Surrogate-model predictions

ML-r2SCAN gives the Cd_Al-V_Al pair carrying total charge -4 in Al2O3 (θ-phase) an energy barrier for diffusion (excluding formation) of 2.51 eV.
ML-HSE06 predicts that a complex of N in place of one Si atom and a Na atom at an interstitial site in diamond cubic Si has a binding energy (Fermi level at mid-gap) of 0.8 eV.